# Neural-network predictions for possibly hypothetical materials

crystal & symmetry & method & imaginary part of the interband dielectric function at 0.75 eV \\
\hline
Li3Pt2Sn3 & P42/nnm & ML-r²SCAN+rVV10 & 42 \\
Ba$_{2}$In$_{4}$PdSr$_{2}$Y$_{3}$ & P$\bar{4}$2m, No. 111 & ML-r²SCAN & 34 \\
Y4SnSb2Te & P2/m & ML-r²SCAN+rVV10 & 14 \\
Rh$_{3}$Si & I4/mmm, No. 139 & ML-r²SCAN & 62 \\
As$_{2}$CNTa$_{4}$ & P$\bar{3}$m1, No. 164 & ML-r²SCAN & 34 \\
Ba$_{2}$Pd$_{6}$SiZn & R$\bar{3}$m, No. 166 & ML-r²SCAN & 35 \\
Ba$_{3}$SbTi & C2/m, No. 12 & ML-r²SCAN & 18 \\
Ca$_{3}$CuInSi$_{2}$ & Imm2, No. 44 & ML-r²SCAN & 9 \\
La2Sc3NiAg3Sn3Pt2 & P63mc & ML-r²SCAN & 24 \\
Ca7Ni2Ag2P3 & P21/m & ML-r²SCAN & 13 \\
Sr2Rh4PdSn3 & P-4m2 & ML-r²SCAN & 49 \\
OPd$_{9}$Ta$_{2}$ & P4/mmm, No. 123 & ML-r²SCAN & 24 \\
Ag$_{3}$Al$_{4}$Ga$_{2}$ & P$\bar{3}$m1, No. 164 & ML-r²SCAN & 112 \\
Al$_{2}$LaMg$_{3}$Pt$_{16}$ & P$\bar{3}$m1, No. 164 & ML-r²SCAN & 53 \\
AgSc$_{2}$ & Pnma, No. 62 & ML-r²SCAN & 37 \\
B$_{4}$BiN$_{4}$ & P2$_{1}$/c, No. 14 & ML-r²SCAN & 2.7 \\